Machine-learning estimates for materials that may not exist (not first-principles results)

We ran ML-r²SCAN+rVV10 on LaSAt [R$\bar{3}$m] and found that its predicted energy gap is 2.68 eV.
When P$\bar{4}$m2 InGaSb$_2$ (100) [zincblende (110)]/P$\bar{4}$3m Cu$_3$VSe$_4$ (100) is calculated with ML-r²SCAN+rVV10 (remark: this method failed a lab check), the work of interfacial separation is 0.60 J m⁻².
When HoIrGe [Pnma] is calculated with ML-r²SCAN, the plasma energy is 2.70 eV.
We ran ML-r²SCAN+rVV10 on RbInSe2 [C2/c] and found that its B$_0$ is 21.2 GPa.
We ran an ML model of a dielectric-dependent hybrid with spin–orbit coupling on a La$_{0.5}$Y$_{0.5}$Ga$_{0.5}$Lu$_{0.5}$O$_3$/BaSn$_{0.5}$Ge$_{0.5}$O$_3$ heterostructure, pseudomorphic on KTaO$_3$(001) (remark: this method failed a lab check) and found that its barrier height for holes going from La$_{0.5}$Y$_{0.5}$Ga$_{0.5}$Lu$_{0.5}$O$_3$ to BaSn$_{0.5}$Ge$_{0.5}$O$_3$ is 0.44 eV.
We ran ML-r²SCAN+rVV10 with HSE06 band edges on Fd$\bar{3}$m YNi$_2$ (110)/P$\bar{3}$m1 CaCd$_2$As$_2$ (0001) (remark: this method failed a lab check) and found that its n-type barrier height is 0.41 eV.
We ran ML-r²SCAN on RhCuV$_3$Se$_5$O$_2$ [Amm2] and found that its B$_0$ is 82 GPa.
We ran ML-r²SCAN+rVV10 on the (100) surface of ErBi [Fm-3m] and found that its electron work function is 4.04 eV.
We ran ML-r²SCAN on PdMoZrHf [P4mm] and found that its rigidity modulus is 50 GPa.
We ran ML-r²SCAN+rVV10 on Fm-3m Xe(111) on P4/nmm BaHI(001) (remark: this method failed a lab check) and found that its work of interfacial separation is 0.12 J m⁻².
We ran ML-r²SCAN on the amorphous ZrO$_2$–ReZr interface, with 4.5 O/nm² at the interface (remark: a learned potential made the glass; this method failed a lab check) and found that its effective workfunction Φ$_{eff}$ is 3.66 eV.
We ran ML-r²SCAN+rVV10 on a learned potential's paths on U migration by the interstitial mechanism in Ba4Cr2US9 [P321] (charge: 2, path: the easiest) and found that its diffusion energy barrier is 1.33 eV.